Predictions of a model fitted to DFT for materials that may not exist

Formula; Method; Schottky barrier to the conduction band [eV]
CoAl(110) on BaF2(111) (fluorite structure); ML-r2SCAN+rVV10 with HSE06 band edges; 3.04
Pb(001) on LiYF4(101) (scheelite structure); ML-r2SCAN+rVV10 with HSE06 band edges; 3.87
Cd(0001) on Y2Si2O7(111) (thortveitite structure); ML-r2SCAN+rVV10 with HSE06 band edges; 2.40
Ca (111) on top of fluorite-type BaF2 (110); ML-r2SCAN+rVV10 with HSE06 band edges; 1.39
Re(0001) on HfSiO4(101) (zircon structure); ML-r2SCAN+rVV10 with HSE06 band edges; 3.54
Cu(001) on AlF3(11−20) (rhombohedral trifluoride structure); ML-r2SCAN+rVV10 with HSE06 band edges; 1.65
Bi (0001) on top of Sn-terminated orthorhombic perovskite-type SrSnO3 (010); ML-r2SCAN+rVV10 with HSE06 band edges; 1.00
Zn (0001) on top of fluorite-type CaF2 (111); ML-r2SCAN+rVV10 with HSE06 band edges; 3.68
Cu3Au(111) on Sc2Si2O7(110) (thortveitite structure); ML-r2SCAN+rVV10 with HSE06 band edges; 2.09
Sb (0001) on top of Al2O3 (11−20) (corundum type); ML-r2SCAN+rVV10 with HSE06 band edges; 3.26
Re (0001) on top of orthorhombic perovskite-type YAlO3 (010); ML-r2SCAN+rVV10 with HSE06 band edges; 3.85
Ga (010) on top of scheelite-type CaMoO4 (001); ML-r2SCAN+rVV10 with HSE06 band edges; 0.53
Pd (111) on top of A-type sesquioxide-type La2O3 (0001); ML-r2SCAN+rVV10 with HSE06 band edges; 2.92
Ir (111) on top of rhombohedral oxyfluoride-type YOF (0001); ML-r2SCAN+rVV10 with HSE06 band edges; 4.00
Cd(0001) on Li3PO4(010) (lithiophosphate structure); ML-r2SCAN+rVV10 with HSE06 band edges; 4.28
Be (0001) on top of rutile-type MgF2 (101); ML-r2SCAN+rVV10 with HSE06 band edges; 3.68